Estimated by a model fitted to DFT

- Nb3Si2 (100)/InNbO4 (11-1) interface: ML-predicted r2SCAN+rVV10 (remark: this method failed a lab check: work of separation) interfacial work of separation 2.55 J/m2
- Au (111)/Ta2GaC (0001) interface: ML-predicted r2SCAN+rVV10 interfacial work of separation 4.16 J/m2
- Rb2S (110)/Cu3TaSe4 (100) interface: ML-predicted r2SCAN+rVV10 interfacial work of separation 0.91 J/m2
- Fe3Al2Si4 (021)/Se (10-10) interface: ML-predicted r2SCAN+rVV10 (remark: this method failed a lab check: work of separation) interfacial work of separation 1.89 J/m2
- NiGe (001)/NbAu2 (11-20) interface: ML-predicted r2SCAN+rVV10 interfacial work of separation 2.98 J/m2
- CoAl (110) on an α-silicon nitride-type Si3N4 (0001) substrate: ML-predicted r2SCAN+rVV10 (remark: this method failed its lab check) interfacial work of separation 2.35 J/m2
- TiAl3 (112)/YB12 (110) interface: ML-predicted r2SCAN+rVV10 interfacial work of separation 3.7 J/m2
- Fm-3m Co2FeSi(110) on I4/mcm Hf2Si(001): ML-predicted r2SCAN+rVV10 interfacial work of separation 4.54 J/m2
- Mo2N (001)/hexagonal NbN (10-10) interface: ML-predicted r2SCAN+rVV10 interfacial work of separation 4.12 J/m2
- ZrTe3 (001)/TiS2 (0001) interface: ML-predicted r2SCAN+rVV10 (remark: this method failed a lab check: work of separation) interfacial work of separation 0.3 J/m2
- NiSb (10-10)/TiSi2 (111) [Fddd] interface: ML-predicted r2SCAN+rVV10 interfacial work of separation 1.71 J/m2
- Pnma Ru2Si(010) on Pna21 CdP2(110): ML-predicted r2SCAN+rVV10 (remark: this method failed a lab check: work of separation) interfacial work of separation 2.09 J/m2
- TaB (010)/KI (100) interface: ML-predicted r2SCAN+rVV10 (remark: this method failed a lab check: work of separation) interfacial work of separation 0.53 J/m2
- I4/mcm CuAl2(110) on R-3m TlBiS2(0001): ML-predicted r2SCAN+rVV10 (remark: this method failed a lab check: work of separation) interfacial work of separation 0.5 J/m2
- ZrB2 (11-20)/CuSe2 (010) interface: ML-predicted r2SCAN+rVV10 interfacial work of separation 1.98 J/m2
- Pm-3m VRh3(100) on Fm-3m LuN(100): ML-predicted r2SCAN+rVV10 (remark: this method failed a lab check: work of separation) interfacial work of separation 2.39 J/m2